Formula, Theory, Remark, Work of separation W_sep [J/m2]
bilayer SnPS₃, ML-r2SCAN+rVV10, this method failed a lab check, 0.24